Rough figures, taken from calculations and perturbed at random

An extra, interstitial copper atom beside gallium replacing a silicon atom in α-quartz SiO2 was studied in approximate HSE06, where its thermodynamic +1/0 level above the valence band equals 2.97 eV.
Substitutional Sr on the Hf site in the first coordination shell of Ta on the Hf sublattice in monoclinic HfO2 was studied in approximate HSE06 (remark: the host may rearrange around Sr_Hf–Ta_Hf(+2); the host may rearrange around Sr_Hf–Ta_Hf(+1)), where its +2/+1 thermodynamic level (from VBM) equals 0.46 eV.